* amorphous Mo49Zr42Co9: ML-r2SCAN meta-GGA (remark: a learned potential made the glass) density 8.2 g/cm³